Surrogate-model predictions

- zinc-blende InP, Nb_In-F_i pair: surrogate HSE06 binding energy (positive if they attract) (Fermi level at mid-gap) 0.86 eV
- HfZrO4 in Pc, substitutional Sr on the Hf site immediately neighbouring a single F interstitial, an ordered alloy: ML-predicted HSE06 defect-pair binding energy for Sr_Hf(0) + F_i(0) → Sr_Hf–F_i(0) 1.48 eV
- bixbyite In2O3 in Ia-3, single Mn interstitial directly beside a single Zr atom replacing In: surrogate HSE06 binding energy, neutral complex from neutral partners 0.05 eV
- wurtzite GaN in P63mc, nearest-neighbor pair of a V_Ga vacancy and magnesium in place of one gallium atom: ML-predicted HSE06 (remark: shallow levels aren't counted) 0/-1 level relative to the VBM 1.25 eV
- quartz-type GeO2, Be on Ge's site next to Fe on Ge's site: estimated HSE06 complex binding energy for total charge +2 0.74 eV
- β-Ga2O3, P atom occupying an O site next to Zn in place of one Ga atom: ML-HSE06 energy released by the reaction P_O(+3) + Zn_Ga(-1) → P_O–Zn_Ga(+2) 1.72 eV
- β-Si3N4, Be substituting for Si next to Mg on the Si site: surrogate HSE06 binding energy (positive if they attract) (Be_Si(0) + Mg_Si(-1) → Be_Si–Mg_Si(-1)) 0.97 eV
- monoclinic InGaZnO4 (indium gallium zinc oxide) in P2/m, monoclinic, interstitial vanadium atom paired with Sn incorporated on the In sublattice, alloy in an ordered configuration: estimated DFT-HSE06 binding energy (positive if they attract) (Sn_In(+1) + vanadium_i(+2) → Sn_In–vanadium_i(+3)) -0.73 eV
- rock-salt MgO, V_Mg defect immediately neighbouring As substituting for Mg: ML-estimated HSE06 (remark: shallow levels aren't counted) thermodynamic -1/-3 level above the valence band 5.69 eV
- 4H-SiC in P63mc, Cd substituting for C immediately neighbouring interstitial H: ML-estimated HSE06 (remark: shallow levels aren't counted) +1/0 level relative to the VBM 0.91 eV
- zinc-blende GaP, O interstitial and I occupying one P site on neighbouring sites: ML-estimated HSE06 binding energy (positive if they attract) (I_P(+2) + O_i(0) → I_P–O_i(+2)) 0.01 eV
- SiGe, ordered as zinc blende (the real alloy is random), complex of Sb on the Si site and Zn replacing a Si atom: ML-HSE06 neutral-state association energy 1.35 eV
- diamond-cubic Ge in Fd-3m, Si on Ge's site next to interstitial Co: estimated HSE06 binding energy in the neutral charge state 0.04 eV
- rutile TiO2, F_O substitutional defect as a nearest neighbour of one Fe atom in place of a host Ti atom: ML-estimated HSE06 (remark: shallow levels aren't counted) 0/-1 level, VBM-referenced 3.03 eV
- α-Al2O3, Sc-on-Al substitution paired with one Cl atom in place of a host O atom at nearest-neighbour distance: estimated HSE06 (remark: shallow levels aren't counted) transition level below conduction band (+2/+1) 7.85 eV
- diamond cubic Si in Fd-3m, complex of a single H interstitial and interstitial Li at nearest-neighbour separation: surrogate HSE06 binding energy evaluated at the valence band's top -0.31 eV